Machine-learning estimates, not calculations

estimated r2SCAN+rVV10 run on SrMnO3(110) with a NbIr3(110) overlayer (remark: this method failed a lab check: work of separation) finished: work of separation W_sep = 3.2 J m-2
estimated r2SCAN+rVV10 run on MnPd(001) with an IrO2(110) overlayer finished: work of separation W_sep = 4.04 J m-2
estimated r2SCAN+rVV10 run on LuPO4(110) with a Ti8C5(01-12) overlayer (remark: this method failed a lab check: work of separation) finished: work of separation W_sep = 1.13 J m-2
estimated r2SCAN+rVV10 run on β-W(110) with a MoP(0001) overlayer finished: work of separation W_sep = 5.3 J m-2
estimated r2SCAN+rVV10 run on Im-3m Fe(100) on I41/amd Mg2NF(001) (remark: this method failed a lab check: work of separation) finished: work of separation W_sep = 2.32 J m-2
estimated r2SCAN+rVV10 run on ZrTe(10-11) with a Nb5Si3(100) overlayer finished: work of separation W_sep = 2.95 J m-2
estimated r2SCAN+rVV10 run on Pm-3m TiIr3(111) on Fm-3m HoS(100) finished: work of separation W_sep = 2.46 J m-2
estimated r2SCAN+rVV10 run on Ca2Ta2O7(100) with a NdTe(100) overlayer (remark: this method failed a lab check: work of separation) finished: work of separation W_sep = 1.05 J m-2
estimated r2SCAN+rVV10 run on Pt(001) deposited on cubic perovskite-structured KMgF3(110) (remark: this method failed a lab check: a work of adhesion's change between two substrates) finished: work of separation W_sep = 0.55 J m-2
estimated r2SCAN+rVV10 run on Cmcm Nb2B3(010) on F-43m CdSe(110) (remark: this method failed a lab check: work of separation) finished: work of separation W_sep = 2.09 J m-2
estimated r2SCAN+rVV10 run on Co2MnGa(111) with a ScNi2(100) overlayer finished: work of separation W_sep = 4.43 J m-2
estimated r2SCAN+rVV10 run on SrMg2Sb2(10-11) with a NiSb2(101) overlayer (remark: this method failed a lab check: work of separation) finished: work of separation W_sep = 0.67 J m-2